formula & symmetry & theory & result \\
\hline
orthorhombic Hf3GeCu2 & No. 71 & ML-r²SCAN & plasma frequency 3.49 eV \\
monoclinic Nb5N2 & No. 15 & ML-r²SCAN & plasma frequency 2.76 eV \\
tetragonal Y2CoPt3Ga4 & No. 115 & ML-r²SCAN & plasma frequency 3.44 eV \\
CuMn4InSe8 & P42/mmc & ML-r²SCAN & plasma frequency 2.10 eV \\
tetragonal Ca2CrRh3Ni4 & No. 115 & ML-r²SCAN & plasma frequency 2.90 eV \\
tetragonal Li4ZrAu5 & No. 123 & ML-r²SCAN & plasma frequency 5.93 eV \\
trigonal Nb10Ge6P & No. 162 & ML-r²SCAN & plasma energy in r2SCAN 3.15 eV \\
rhombohedral SrLi2Ag9 & No. 166 & ML-r²SCAN & plasma frequency 5.36 eV \\